Within ML-r²SCAN+rVV10, KOsS8Tl2 (space group P2/m) is found to have a heat of formation of -0.4 eV/atom.